Cr2 O7 S2 (102) (space group P2)
functional: ML-r²SCAN
E_vac − E_VBM: 5.19 eV

Sc4S(AsS4)2 (space group P-1), (010) surface
functional: ML-r²SCAN
E_vac − E_VBM: 6.09 eV